Machine-learning estimates, not calculations

Formula & Theory & Remark & Work of separation [J/m²] \\
\hline
P-6m2 NbN(10-11) on Fm-3m PbSe(111) & ML-estimated r2SCAN+rVV10 & this method failed a lab check: work of separation & 2 \\
AlTi4N3(0001) with a Nb4AlC3(0001) overlayer & ML-estimated r2SCAN+rVV10 & - & 4.8 \\
Sc(0001) on W-ended WC(0001) (tungsten carbide structure) & ML-estimated r2SCAN+rVV10 & this method has passed no lab check, and failed one on pairs that react & 4.1 \\
Fd-3m ZrW2(110) on Fm-3m PbTe(110) & ML-estimated r2SCAN+rVV10 & this method failed a lab check: work of separation & 2.2 \\
Sr2TiO4(001) (K2NiF4 type) covered by AgMg(110) & ML-estimated r2SCAN+rVV10 & this method failed a lab check: a work of adhesion's change between two substrates & 0.9 \\
P63/mmc Hf(10-11) on Cmcm Hf3AlN(001) & ML-estimated r2SCAN+rVV10 & - & 4.4 \\
Pt2Si(100) with a Ti3SiC2(0001) overlayer & ML-estimated r2SCAN+rVV10 & - & 4.7 \\
NbIr(101) with a Be(10-10) overlayer & ML-estimated r2SCAN+rVV10 & - & 4.3 \\
PdAs2(110) with a Ti3AlC(100) overlayer & ML-estimated r2SCAN+rVV10 & - & 2.8 \\
Ba(110) on In2O3(11−20) (corundum structure) & ML-estimated r2SCAN+rVV10 & this method failed a lab check: a work of adhesion's change between two substrates & 2.3 \\
La(111) on Ti2N(110) (anti-rutile structure) & ML-estimated r2SCAN+rVV10 & this method has passed no lab check, and failed one on pairs that react & 2.5 \\
I-42m Cu2CdSiTe4(110) on F-43m CuI(110) & ML-estimated r2SCAN+rVV10 & - & 0.5 \\
fcc Co(100) with a Hf5Te4(100) overlayer & ML-estimated r2SCAN+rVV10 & - & 2 \\
Fd-3m YRh2(110) on P-4m2 HgCdTe2(100) [zincblende (110)] & ML-estimated r2SCAN+rVV10 & this method failed a lab check: work of separation & 2 \\
HfSi(210) (FeB type) covered by AgMg(110) & ML-estimated r2SCAN+rVV10 & this method has passed no lab check, and failed one on pairs that react & 2.1 \\
Pt3Ge(101) with a Co2MnGa(100) overlayer & ML-estimated r2SCAN+rVV10 & - & 4.2 \\
TaGe2(10-11) with a Ni3S2(10-11) overlayer & ML-estimated r2SCAN+rVV10 & - & 1.7 \\
SrAgP(10-10) with a KGa3(112) overlayer & ML-estimated r2SCAN+rVV10 & - & 1.1 \\
PdGe(011) with a V(100) overlayer & ML-estimated r2SCAN+rVV10 & - & 3.1 \\
RuO2(110) with a BaPd(010) overlayer & ML-estimated r2SCAN+rVV10 & - & 2.3 \\
Sr2NBr(0001) with a CaZnF4(001) overlayer & ML-estimated r2SCAN+rVV10 & - & 0.2 \\
Fm-3m Pb(100) on P4/nmm ZrSiSe(001) & ML-estimated r2SCAN+rVV10 & - & 0.6 \\
Ag3AsS4(010) with a MoSi2(110) overlayer & ML-estimated r2SCAN+rVV10 & this method failed a lab check: work of separation & 1.5 \\
Ta6S(001) with a CoPt(101) overlayer & ML-estimated r2SCAN+rVV10 & - & 4.3 \\
LaAsTe(001) with a Cu(110) overlayer & ML-estimated r2SCAN+rVV10 & this method failed a lab check: work of separation & 1.7 \\
Pm-3m TmMg(100) on P63/mmc Mg(10-10) & ML-estimated r2SCAN+rVV10 & - & 1.7 \\
Al(100) with a Hf2Si(101) overlayer & ML-estimated r2SCAN+rVV10 & - & 2.9 \\
R-3m As(0001) on Pnma ZrPtGe(001) & ML-estimated r2SCAN+rVV10 & - & 1.3 \\
Pm-3m PrHg(111) on I41/amd YSi2(103) & ML-estimated r2SCAN+rVV10 & - & 2 \\
HfB2(10-11) with a Ni2Ge(001) overlayer & ML-estimated r2SCAN+rVV10 & - & 4.3 \\
Pd4S(001) with a VH2(111) overlayer & ML-estimated r2SCAN+rVV10 & - & 2.9 \\
SnO2(101) (rutile type) covered by Cr(110) & ML-estimated r2SCAN+rVV10 & this method failed a lab check: a work of adhesion's change between two substrates & 3.7 \\